# Values estimated by a neural network for known or invented materials (not simulated directly)

[ML-DFT (r2SCAN)] Li2N3S3 (#2): formation energy = -0.3 eV per atom